## C₃₅H₃₀BrFN₄O₄ in #1
ML-r2SCAN+rVV10 results
average electron effective mass: 11.1 m_0

## CsV₃O₁₂Se₂ in #173
ML-r²SCAN results
average electron effective mass: 10.6 m_0

## SbAsRh₂O₈ in #8
ML-r²SCAN results
average electron effective mass: 0.81 m_0

## Sr2RbReO6 in P21/c
ML-r²SCAN results
average electron effective mass: 1.48 m_0